Formula & Space group & System & Method & E$_{sol}$ relative to the pure solute element [eV] \\
\hline
Ag & Fm-3m & dilute Ca solute & ML-DFT-r2SCAN & -0.38 \\